Learned estimates of DFT results for known or invented materials:

When Th₄N₃ in R3̄m, #166 is calculated with ML-r2SCAN, from the Fermi surface, the ⟨ħω_p⟩ is 4.05 eV.

We ran ML-r2SCAN+rVV10 with HSE06 band edges on an O_Se center in ordered W₀.₅Mo₀.₅Se₂ in P6̄m2, #187 (remark: further charges may be stable) and found that its (0/-1) CTL above the VBM is 1.52 eV.

We ran ML-r²SCAN on the (112) surface plane of Hf₃Sc₂ in P4₂/mnm, #136 and found that its surface energy is 1.67 J/m^2.

We ran ML-r2SCAN+rVV10 on Mn18H24CuN2O12 in P-1 and found that its ΔE_f is -0.88 eV/atom.

When InGeBiO₅ in Pnnm, #58 is calculated with ML-PBE0, the optical dielectric constant is 3.89.

When amorphous (TeO₂)₀.₆₉(ZrO₂)₀.₃₁ is calculated with ML-r2SCAN+rVV10 (remark: a learned potential made the glass), the per-atom formation energy is -1.88 eV/atom.

When a F_S center in TeSO₄ in Cc, #9 is calculated with an ML model of the study of a defect (r2SCAN, against HSE06's band edges, with one trapped carrier's self-interaction removed) (remark: further charges may be stable), the ΔE_f of the defect at midgap under optimal growth conditions for its formation is 1.43 eV.

We ran ML-r²SCAN on a neutral V_Ga center in GaSnBi₂ in I4̄2d, #122 (Ga-rich limit) and found that its formation energy is 0.52 eV.

When NOBrF₄ in I4cm, #108 is calculated with ML-r²SCAN, the r2SCAN-calculated ε_inf is 2.97.

We ran ML-r²SCAN on MgGaIrO₅ in P1̄, #2 and found that its optical dielectric constant is 10.3.

We ran ML-r²SCAN on the In_Ca–Ca_In double antisite in Ca₃In₂N₄ in C2/c, #15 (charge: 0) and found that its formation energy of a close antisite pair is 1.93 eV.

We ran ML-r²SCAN on the (120) surface plane of Li₂BeSiS₄ in I4̄, #82 and found that its surface energy is 0.62 J/m^2.

We ran ML-HSE06 on Y2CrB4AsO12 in C2/c and found that its optical dielectric constant is 3.62.

We ran ML-r2SCAN+rVV10 on the (105) surface plane of stannite-type CZTS and found that its ionization potential is 5.33 eV.

We ran ML-r2SCAN+rVV10 on Co (0001)/MoO₂ (100) (remark: this method failed a lab check) and found that its W_sep is 1.93 J/m^2.

When Ag₃₂Cu₁₅Ti₂O₄(PO₄)₁₅ in P1, #1 is calculated with ML-r2SCAN, without spin-orbit coupling, averaged at 300 K, over all directions, the average hole effective mass is 13.7 m0.

When the Zr (0001)/1L-GaTe junction is calculated with ML-r2SCAN+rVV10, the unrelaxed work of separation W_sep is 2.22 J/m^2.

We ran ML-r²SCAN on Tb₃Sc₂In₁₆Ru₂Pt₃ in P3̄m1, #164 and found that its ΔE_f is -0.56 eV/atom.

When La₂W₂O₇ in C2/m, #12 is calculated with ML-r2SCAN+U, the ΔE_f is -2.84 eV/atom.

We ran ML-r²SCAN on Nb₆BP₃ in Aea2, #41 and found that its plasma frequency is 3.02 eV.

When amorphous Ge₁₇Si₈Sb₂₉Te₃₉Se₇ is calculated with ML-r2SCAN+D3 (remark: a learned potential made the glass), the ΔE_form is 0.03 eV/atom.

When C2/m In2Si2O7(110) on P42/mnm TiO2(110), fit 3 is calculated with ML-r2SCAN+rVV10 (remark: this method failed a lab check), the W_sep is 0.80 J/m^2.

When Ta₂Ir₅Si in Pbam, #55 is calculated with ML-r²SCAN, the shear modulus μ is 116 GPa.

When the TaN (101̄1) (P6̄m2)/cubic TiC (100) interface is calculated with ML-r2SCAN+rVV10 (remark: this method failed a lab check), the W_sep is 4.19 J/m^2.

We ran ML-r²SCAN on the a-ZrO₂–Lu₃Pd interface (remark: a learned potential made the glass; this method failed a lab check) and found that its metal gate effective work function is 3.56 eV.

When amorphous (TiO₂)₀.₆₇₅(Sc₂O₃)₀.₂₅₈(Ta₂O₅)₀.₀₆₆ is calculated with ML-r2SCAN+rVV10 (remark: a learned potential made the glass), the modulus of elasticity in tension is 127 GPa.

We ran ML-r2SCAN+rVV10 on amorphous Pd46Sr32Si18W4 oxide (remark: a learned potential made the glass) and found that its mass density is 5.03 g/cm³.

When SiO₂/HfO₂ (amorphous, oxide dipole layer with Ta/Sn = 75/25) is calculated with ML-r²SCAN (remark: a learned potential made the glass; this method failed a lab check; the HfO2 is largely crystalline), the Vth change is -0.218 V.

When Bi and Au on each other's sites in La3Au3Bi4 in I-43d (charge: 0) is calculated with ML-r2SCAN+rVV10, the formation energy of a close antisite pair is 3.67 eV.

When amorphous (SiO₂)₀.₄₇₅(ZrO₂)₀.₄₂(Y₂O₃)₀.₁₀₅ is calculated with ML-r2SCAN with HSE06's shift (remark: a learned potential made the glass; this method failed a lab check), the predicted Tauc bandgap E_g is 5.61 eV.

We ran ML-PBEsol on Sr₁₁In₃Sn₄ in Fm3̄m, #225 and found that its shear modulus μ is 17.5 GPa.

When carbon vacancy diffusion in YSc₅CS₅ in P4/mmm, #123 (ion charge: 3, path: the easiest) is calculated with ML-r2SCAN+rVV10 on a learned potential's paths, the E_m is 3.16 eV.